# Machine-learning estimates for possibly hypothetical materials (not simulated directly)

Fm-3m HfC(100)/I4/mmm Ba4P2Se(001) | ML-r²SCAN+rVV10 with HSE06 band edges (remark: this method failed a lab check) | electron injection barrier 0.54 eV
MgZn3TeS3 in Cmc21 | ML-r²SCAN+rVV10 | effective hole mass 0.90 m_0
SnCdCu2Te2S2 in Fmm2 | ML-r2SCAN | K0 57 GPa
ordered Mg0.4Hg0.2Zn0.4Se in Fddd | ML-r²SCAN+rVV10 | κL (avg., isotopically pure, 300 K, r2SCAN-BTE) 1.44 W/(m K)
amorphous Hf42Si40Ga18 oxynitride with 50% N | ML-r2SCAN (remark: a learned potential made the glass) | DC dielectric constant 14.4
gallium tantalate in I-4m2 | ML-r2SCAN | elastic shear modulus 69 GPa
BiSn2Ce6N3(21-30) surface in P6_322 | ML-r2SCAN | γ_surf 0.90 J/m²
amorphous Al0.76Si0.13Nb0.11O1.177N0.332 | ML-r²SCAN with HSE06's shift (remark: a learned potential made the glass; this method failed a lab check) | estimated Tauc band gap 3.99 eV
Sr2YTi2FeO9 in P3 | ML-r²SCAN+U | K0 170 GPa
film of Pnma GeS(100) on P-62m NaO(10-10) | ML-r²SCAN+rVV10 with HSE06 band edges | VBO (GeS relative to NaO) 1.15 eV
Ca2Fe2SnSi6O18(OH)2·2H2O in P2_1/c | ML-r2SCAN | effective mass of electrons 45 m_0
Cu(111) on TiO2(110) (brookite structure) | ML-r²SCAN+rVV10 with HSE06 band edges | electron injection barrier 0.41 eV
AlBa3P3(100) surface in Cmce | ML-r²SCAN+rVV10 | VBM depth below vacuum 2.85 eV
Ti3V3Bi7Rh7 in P43212, (100) surface | ML-r²SCAN+rVV10 | γ_surf 1.22 J/m²
Cmcm VB(010) on Pm-3m Cu3Au(111) | ML-r²SCAN+rVV10 (remark: this method failed a lab check) | work of separation 3.68 J/m²
CuVF6 in P-1 | ML-r²SCAN and HSE06 | static dielectric constant ε0 7.1